At the ML-r2SCAN+rVV10 level, Hf2InSe6 (space group C2/m) shows an E_coh per atom of 4.74 eV atom⁻¹.